Estimated by a model fitted to DFT

Q: What does ML-r2SCAN+rVV10 give for P63/mmc InGaO3(0001) on a P-3m1 Ho2O2Se(0001) substrate?
A: The work of separation is 1.2 J/m².

Q: What does ML-r2SCAN+rVV10 give for I41/a BaMoO4(112) on a Pnma Ba3GeO(010) substrate?
A: The work of separation is 0.9 J/m².

Q: What does ML-r2SCAN+rVV10 give for a RuAl(110)/MgF2(100) stack (remark: this method failed a lab check: a work of adhesion's change between two substrates)?
A: The work of separation is 0.4 J/m².

Q: What does ML-r2SCAN+rVV10 give for P63/mmc TaS2(0001) on a P4/nmm Bi2OS2(001) substrate (remark: this method failed a lab check: work of separation)?
A: The work of separation is 0.4 J/m².

Task: estimate the ML-r2SCAN+rVV10 result for a Ca(111)/GaPO4(01−12) stack (remark: this method failed a lab check: a work of adhesion's change between two substrates).
Answer: work of separation 2.5 J/m²

Q: What does ML-r2SCAN+rVV10 give for I4/mmm Ca4As2O(001) on a P-3m1 Er2O2Se(0001) substrate?
A: The work of separation is 0.7 J/m².

Q: What does ML-r2SCAN+rVV10 give for I41/amd MoB(001) on a Fm-3m PtSn2(110) substrate?
A: The work of separation is 2.2 J/m².

Q: What does ML-r2SCAN+rVV10 give for Fd-3m SrPd2(111) on a P42/mnm Ti2N(110) substrate?
A: The work of separation is 2.6 J/m².